{"compound": "a-Ga3Ge35As30Se32 (at.%)", "method": "ML-HSE06", "remark": "a learned potential made the glass", "estimated bandgap energy with band tails omitted [eV]": 1.68}
{"compound": "BaCaW2O8", "space_group": "I-4m2, No. 119", "system": "T = 300 K", "method": "ML-r2SCAN", "isotopically pure lattice thermal conductivity [W/m-K]": 1.44}
{"compound": "Y3ScSi2", "space_group": "Immm, No. 71", "system": "(0 1 3) face", "method": "ML-r2SCAN", "vacuum work function [eV]": 3.17}
{"compound": "K3ZnNi2F9", "space_group": "P4/mmm, No. 123", "method": "ML-HSE06", "ε∞": 2.26}
{"compound": "antiperovskite Ca3SbN", "method": "ML-r²SCAN+rVV10", "remark": "without LO-TO splitting", "highest Γ-point phonon frequency [cm^-1]": 326}
{"compound": "Sr3I2F4", "space_group": "I4/mmm, No. 139", "system": "(3 0 1) face", "method": "ML-r²SCAN+rVV10", "surface energy σ [J m-2]": 0.46}
{"compound": "Li9Pr4Ag3S12", "space_group": "Aea2, No. 41", "method": "ML-HSE06", "ε∞": 5.46}
{"compound": "Hf5CN4", "space_group": "R-3m, No. 166", "method": "ML-r2SCAN", "E_form [eV per atom]": -1.75}
{"compound": "TaRuSi", "space_group": "Ima2", "method": "ML-r2SCAN", "shear elastic modulus [GPa]": 112}
{"compound": "DyTiB4C2", "space_group": "P6/mmm, No. 191", "method": "ML-PBEsol + spin-orbit coupling", "intrinsic resistivity at 300 K [μΩ·cm]": 18.1}
{"compound": "Cd3ZnTe4", "space_group": "P-43m, No. 215", "system": "vacant Te site, under the most favorable growth conditions for the defect", "method": "ML-r²SCAN with HSE06 band edges", "remark": "further charges may be stable", "formation energy for EF in the middle of the band gap [eV]": 1.78}
{"compound": "GaAs/In0.25Al0.625Ga0.125As0.75P0.25 on AlP0.6875Sb0.3125(001)", "method": "ML-HSE06 + spin-orbit coupling", "remark": "this method failed a lab check", "valence band discontinuity ΔEv (positive if higher in GaAs) [eV]": 0.43}
{"compound": "La2Au7Zn12", "space_group": "P-3, No. 147", "system": "(11-21) face", "method": "ML-r²SCAN+rVV10", "surface energy σ [J m-2]": 1.20}
{"compound": "Ru", "space_group": "P63/mmc, No. 194", "system": "As in dilute solid solution", "method": "ML-r2SCAN", "solution energy relative to the elemental solute [eV]": 0.75}
{"compound": "amorphous B16Se84", "method": "ML-r²SCAN with HSE06's shift", "remark": "a learned potential made the glass; this method failed a lab check", "estimated Eg (Tauc) [eV]": 1.62}
{"compound": "Hf2TiRh4Sb4", "space_group": "Pm", "method": "ML-r2SCAN", "free-carrier plasma frequency [eV]": 1.81}
{"compound": "film of fcc Cu(100) on cubic RuSe2(100)", "method": "ML-r²SCAN+rVV10 with HSE06 band edges", "remark": "this method failed a lab check", "barrier height ΦBn [eV]": -0.10}
{"compound": "Au5CoGe", "space_group": "Aea2", "method": "ML-r2SCAN", "free-carrier plasma frequency [eV]": 3.60}
{"compound": "amorphous Ta83Nb17 oxide", "method": "ML-r²SCAN+rVV10", "remark": "a learned potential made the glass", "elastic modulus (E) [GPa]": 87}
{"compound": "MgV2O6", "space_group": "P42/mnm, No. 136", "method": "ML-r2SCAN", "ε∞": 8.5}
{"compound": "BaSrCa2Mg3Ta2O15", "space_group": "P63/mmc, No. 194", "system": "(10-12) face, from the bulk band edges", "method": "ML-HSE06", "valence band maximum below the vacuum level [eV]": 6.52}
{"compound": "Li9CaCe2B36", "space_group": "Cmmm, No. 65", "system": "(0 2 1) face", "method": "ML-RPBE", "nitrogen adsorption energy calculated with the RPBE functional [eV]": -0.95}
{"compound": "Co4RhPt", "space_group": "Cmcm, No. 63", "method": "ML-r²SCAN+rVV10", "estimated band-gap energy [eV]": 0.00}
{"compound": "Zn", "space_group": "C2/m", "system": "dilute Al solute", "method": "ML-r²SCAN+rVV10", "solution energy relative to the elemental solute [eV]": 0.16}
{"compound": "a-ZrO2 with a crystalline Mn metal gate", "method": "ML-r2SCAN", "remark": "a learned potential made the glass; this method failed a lab check", "effective gate work function φm,eff [eV]": 4.11}
{"compound": "face-centered cubic Pt(110)/tetragonal CuGaSe2(101), fit 2", "method": "ML-r²SCAN+rVV10", "remark": "this method failed a lab check", "work of separation [J m-2]": 2.12}
{"compound": "a-As33S67 (at.%)", "method": "an ML model of a learned potential", "density ρ [g/cm³]": 2.79}
{"compound": "Li3Ni4SnAs18Pd6", "space_group": "P-3m1", "system": "(10-10) surface", "method": "an ML model of the study of adsorption in HSE06+D4 (starting from r²SCAN's structures)", "energy of adsorption of hydrogen from D4-corrected HSE06 [eV]": -0.28}
{"compound": "HfCr", "space_group": "Pm-3m, No. 221", "system": "(2 2 1) face", "method": "ML-r2SCAN", "vacuum work function [eV]": 3.68}
{"compound": "NaSr3Si8", "space_group": "R-3m, No. 166", "system": "(0001) face", "method": "an ML model of the study of adsorption in HSE06+D4 (starting from r²SCAN's structures)", "energy of adsorption of hydrogen from D4-corrected HSE06 [eV]": -0.43}
{"compound": "P63/mmc Zn(10-10) on I-42d CuGaS2(101), fit 2", "method": "ML-r²SCAN+rVV10", "remark": "this method failed a lab check", "work of separation [J m-2]": 0.88}
{"compound": "NiPbGe2O6", "space_group": "C2/c, No. 15", "method": "ML-r2SCAN", "estimated band-gap energy [eV]": 2.57}